Estimated by a model fitted to DFT

We ran estimated HSE06 on carbon at an oxygen site paired with tungsten substituting for hafnium in monoclinic HfO2 [P21/c] (remark: shallow levels aren't counted) and found that its ε(+4/0) above the valence band maximum is 2.34 eV.
We ran ML-predicted HSE06 on the nearest-neighbour configuration of C at a site normally held by N and C at a site normally held by Si in beta-Si3N4 [P63/m] (remark: shallow levels aren't counted) and found that its ε(+1/0) − E_V is 1.88 eV.